Surrogate-model predictions

Calculations on the vacancy-fluorine pair (V_O–F_O) in magnesia (MgO) (space group Fm3̄m) with surrogate HSE06 (remark: shallow levels aren't counted) yield a (2+/3+) defect level below the bottom of the conduction band of 4.32 eV.